Crystal, Symmetry, System, Functional, Remark, Transition level above valence band (+1/0) [eV]
MgZn3Se4, P-43m, Gd on Mg's site, ML-DFT-HSE06, further charges may be stable; 4f levels left out, 2.7
ScAlN2, Pmc21, Si on Al's site, ML-DD-RSH-CAM, further charges may be stable, 4.4
gurimite (Ba3O8V2), -, fluorine on the oxygen site (F_O), ML-DD-RSH-CAM, further charges may be stable, 3.8
ordered Hg0.25Cd0.75Se, Pmn21, native selenium interstitial (Se_i), ML-r²SCAN+rVV10 with HSE06 band edges, further charges may be stable, 0.4
ordered BeTe0.25S0.75, Pmn21, beryllium on the sulfur site (Be_S), ML-DFT-HSE06, further charges may be stable, 2.1
ordered In0.5Al0.5N, I-42d, lead on the indium site (Pb_In), ML-DFT-HSE06, further charges may be stable, 2.4
CaCuOF, P4/nmm, F vacancy, ML-DD-RSH-CAM, further charges may be stable, 2.9
strontium cadmium sulfide (Sr2CdS3), Pnma, vacant sulfur site (Va_S), ML-DFT-HSE06, further charges may be stable, 1.6
Na16S4Se3Te, P4/mmm, sodium on the selenium site (Na_Se), ML-DFT-HSE06, further charges may be stable, 2.6
BiSbO4, C2/c, Se on Sb's site, ML-r²SCAN with HSE06 band edges, further charges may be stable, 2.5
hafnium selenide (HfSe3), P21/m, fluorine on the selenium site (F_Se), ML-DD-RSH-CAM, further charges may be stable, 1.0
β-INZr, -, silicon on the nitrogen site (Si_N), ML-r²SCAN+rVV10 with HSE06 band edges, further charges may be stable, 1.0